Mg$_{2}$CdSe$_{3}$ (space group Cc, no. 9)
functional: ML-r2SCANh
high-frequency dielectric constant: 4.69

melt-quenched amorphous zirconium niobium oxynitride (Zr$_{0.67}$Nb$_{0.33}$O$_{1.318}$N$_{0.565}$)
functional: ML-r2SCAN+rVV10
remark: a learned potential made the glass
dens.: 5.50 g/cm³

1L PbI$_{2}$ in contact with Ca$_{2}$N
functional: ML-r2SCAN+rVV10
unrelaxed work of adhesion: 2.64 J/m^2

Ca$_{7}$Ni$_{4}$Si$_{13}$ (space group P4/m, no. 83)
functional: ML-r2SCAN
shear modulus: 56 GPa

Ba$_{3}$Y$_{5}$MoN$_{9}$ (space group R$\bar{3}$, no. 148)
functional: ML-r2SCAN
estimated VBM–CBM gap: 0.99 eV

Cs$_{2}$K$_{2}$GeO$_{4}$(10$\bar{2}$) (space group P$\bar{1}$, no. 2), from the bulk band edges
functional: ML-r2SCAN
ionization potential: 2.85 eV

amorphous Zr0.6Ti0.4O2 on GaN
functional: ML-r2SCAN with hybrid band edges
remark: a learned potential made the glass; this method failed a lab check
conduction band offset (CBO, barrier for electrons): 0.91 eV

BaWO$_{3}$F$_{2}$ (space group Pmmn, no. 59)
functional: ML-HSE06
remark: without LO-TO splitting
highest-frequency Γ mode without LO–TO splitting: 999 cm-1

Hg$_{0.0625}$Zn$_{0.9375}$S$_{0.4375}$Se$_{0.5625}$–Cd$_{0.3125}$Mg$_{0.6875}$S$_{0.9375}$Se$_{0.0625}$ heterointerface on a (110) Ge substrate
functional: ML-HSE06+SOC
remark: this method failed a lab check
CBO (Cd$_{0.3125}$Mg$_{0.6875}$S$_{0.9375}$Se$_{0.0625}$ relative to Hg$_{0.0625}$Zn$_{0.9375}$S$_{0.4375}$Se$_{0.5625}$): 0.26 eV

Nb$_{2}$Al$_{2}$Ni$_{3}$Pt (space group P4/mmm, no. 123)
functional: ML-r2SCAN
estimated VBM–CBM gap: 0.00 eV

bilayer of TiOI$_{2}$
functional: ML-r2SCAN+rVV10
remark: this method failed a lab check
ideal work of separation: 0.233 J/m^2

ruthenium in hexagonal close-packed cobalt at 600 K
functional: ML-r2SCAN
Gibbs free energy of grain boundary segregation: -0.20 eV